1. Hg1 Mg4 S5 (space group I-4, no. 82): ML-r²SCAN+rVV10 E_form -1.34 eV per atom